Neural-network predictions for materials that may not exist

[ML-r2SCAN] Sr7PbTi16O40 (space group Fmm2, no. 42): electronic permittivity by r2SCAN = 4.6
[ML-r²SCANh] ZnTm2GeN4 (space group P41, no. 76): electronic permittivity = 6.1
[ML-r2SCAN] BaPuV2O8 (space group Pmc21, no. 26): electronic permittivity = 4.2
[ML-r²SCAN+U and HSE06] Fe3In2Si3O12 (space group Cc, no. 9): electronic permittivity = 3.4